Estimated by a model fitted to DFT

{"compound": "m-HfO2", "system": "complex of F on the O site and an extra, interstitial Co atom", "method": "ML-estimated HSE06", "binding energy evaluated at mid-gap [eV]": -0.14}
{"compound": "4H-SiC", "system": "Zn occupying one Si site paired with B occupying one C site at nearest-neighbour distance", "method": "estimated HSE06", "binding energy (positive if they attract) (B_C(0) + Zn_Si(0) → B_C–Zn_Si(0)) [eV]": 1.46}